# Properties predicted by machine learning for known or invented materials (not calculations)

Crystal  Symmetry  Case  Method  Result
FeMg$_2$O$_{10}$Si$_2$Y$_2$  P2$_1$/c, monoclinic  at 300 K  ML-r2SCAN+U  tunnelling percent of conductivity 14.1
FGeSe  C2/m, monoclinic  -  ML-r2SCAN  distance to the next conduction band 1.41 eV